## Mg₉Sc₂Se₂₆Zr₇ [No. 186]
ML-r²SCAN+rVV10 results
electron effective mass for density of states calculations: 1.68 m_e

## F₆GeSe₂Zn₃ [No. 164]
ML-r²SCAN+rVV10 results
electron effective mass for density of states calculations: 0.43 m_e

## Ba₂O₃ [No. 62]
ML-r2SCAN results
electron effective mass for density of states calculations: 1.76 m_e

## Ti3BrO7 [Cm]
ML-r²SCAN+U+rVV10 results
electron effective mass for density of states calculations: 4.0 m_e

## BaLaBr5 [I-43m]
ML-r²SCAN+rVV10 results
electron effective mass for density of states calculations: 21.7 m_e

## AuSbSrTe₃ [No. 146]
ML-r²SCAN+rVV10 results
electron effective mass for density of states calculations: 0.62 m_e

## Rb2TaI5Cl [I4mm]
ML-r²SCAN+rVV10 results
electron effective mass for density of states calculations: 1.71 m_e

## K₂O₁₃Zr₆ [No. 12]
ML-r2SCAN results
electron effective mass for density of states calculations: 5.9 m_e

## CrMn₂O₂₄P₆Ta₃ [No. 1]
ML-r²SCAN+U results
electron effective mass for density of states calculations: 8.4 m_e

## InNiPaSe₃ [No. 63]
ML-r2SCAN results
electron effective mass for density of states calculations: 12.0 m_e

## B₆Ca₆HoO₁₈Sc [No. 148]
ML-r2SCAN results
electron effective mass for density of states calculations: 11.1 m_e

## Fr2ReBr6 [Fdd2]
ML-r²SCAN+rVV10 results
electron effective mass for density of states calculations: 4.9 m_e

## Br₄Mn₃O₄Sb₂ [No. 115]
ML-r²SCAN+U+rVV10 results
electron effective mass for density of states calculations: 2.49 m_e

## N₄O₇P₄S [No. 14]
ML-r²SCAN+rVV10 results
electron effective mass for density of states calculations: 3.6 m_e

## MgMnTe2 [Pna21]
ML-r²SCAN+rVV10 results
electron effective mass for density of states calculations: 3.7 m_e

## Sr2TaCoSn3O12 [P1]
ML-r²SCAN+U results
electron effective mass for density of states calculations: 8.7 m_e

## MoN₂O₈ [No. 4]
ML-r²SCAN+U+rVV10 results
electron effective mass for density of states calculations: 10.6 m_e

## P6H4BrFO [P21/c]
ML-r²SCAN+rVV10 results
electron effective mass for density of states calculations: 2.9 m_e

## Ag₂F₄O₂U [No. 12]
ML-r2SCAN results
electron effective mass for density of states calculations: 30 m_e

## B₁₀H₂₀MgO₁₂ [No. 2]
ML-r²SCAN+rVV10 results
electron effective mass for density of states calculations: 2.9 m_e

## CrF₃V [No. 221]
ML-r²SCAN+U results
electron effective mass for density of states calculations: 1.42 m_e

## AsO₈RbV₂ [No. 62]
ML-r2SCAN results
electron effective mass for density of states calculations: 7.6 m_e

## Cr₂O₉Y₂ [No. 60]
ML-r2SCAN results
electron effective mass for density of states calculations: 4.8 m_e

## Ag₂As₃ [No. 43]
ML-r²SCAN+rVV10 results
electron effective mass for density of states calculations: 0.69 m_e